These calculated values have been blurred a little, so none is exact

1. ZnO, Li atom occupying a Zn lattice site next to a Li interstitial: approximate HSE06 (remark: Li_Zn probably holds its hole too weakly here) pairing energy (positive means attraction) for Fermi level in the middle of the gap 0.87 eV
2. α-Al2O3 [R-3c], C on Al's site next to Hf on Al's site: approximate HSE06 (remark: C_Al–Hf_Al(0) has rearranged away from the named sites) pairing energy (positive means attraction) for neutral defects 4.06 eV
3. wurtzite AlN [P63mc], Hf on Al's site next to a vacancy of Al: approximate HSE06 (remark: v_Al can rearrange into a lower defect) pairing energy (positive means attraction) for Fermi level at the conduction band minimum 1.11 eV
4. GaN, Cd atom occupying a Ga lattice site next to a Be interstitial: approximate HSE06 pairing energy (positive means attraction) for Fermi level in the middle of the gap 1.62 eV
5. 2H-WS2 [P63/mmc, no. 194], Nb atom occupying a W lattice site next to an O atom occupying a S lattice site: approximate HSE06 pairing energy (positive means attraction) for neutral defects -0.3 eV
6. zinc blende BN, O atom occupying a N lattice site next to a vacant N site: approximate HSE06 (remark: O_N–v_N can rearrange into a lower defect; v_N can rearrange into a lower defect) pairing energy (positive means attraction) for (O_{N}-Va_{N})^{+2} from O_{N}^{+1} + Va_{N}^{+1} -0.49 eV
7. β-Si3N4 [P63/m, no. 176], Hf atom occupying a Si lattice site next to an O atom occupying a N lattice site: approximate HSE06 pairing energy (positive means attraction) for (Hf_{Si}-O_{N})^{+1} from Hf_{Si}^{0} + O_{N}^{+1} 0.86 eV
8. monoclinic ZrO2 [P21/c, no. 14], Nb atom occupying a Zr lattice site next to a Si atom occupying a Zr lattice site: approximate HSE06 pairing energy (positive means attraction) for (Nb_{Zr}-Si_{Zr})^{+2} from Nb_{Zr}^{+1} + Si_{Zr}^{+1} -0.28 eV
9. monoclinic ordered Hf0.5Zr0.5O2 [Pc, no. 7], Ga atom occupying a Hf lattice site next to a La atom occupying a Hf lattice site, ordered alloy: approximate HSE06 (remark: the host may rearrange around Ga_Hf–La_Hf(+1); a lower state of Ga_Hf–La_Hf(+1) may be missing; the host may rearrange around La_Hf(+1)) pairing energy (positive means attraction) for (Ga_{Hf}-La_{Hf})^{+1} from Ga_{Hf}^{0} + La_{Hf}^{+1} 2.04 eV
10. monoclinic HfO2, F atom occupying an O lattice site next to a Sr atom occupying a Hf lattice site: approximate HSE06 (remark: the host may rearrange around Sr_Hf(0)) pairing energy (positive means attraction) for neutral defects 5.24 eV
11. GaP, Mg atom occupying a Ga lattice site next to a vacant Ga site: approximate HSE06 (remark: Mg_Ga–v_Ga(0) can rearrange into a lower defect; Mg_Ga–v_Ga can rearrange into a lower defect; v_Ga can rearrange into a lower defect) pairing energy (positive means attraction) for Fermi level at the valence band maximum 0.35 eV
12. tetragonal HfSiO4 [I41/amd, no. 141], N atom occupying an O lattice site next to a P atom occupying a Si lattice site: approximate HSE06 pairing energy (positive means attraction) for (N_{O}-P_{Si})^{+1} from N_{O}^{0} + P_{Si}^{+1} -0.01 eV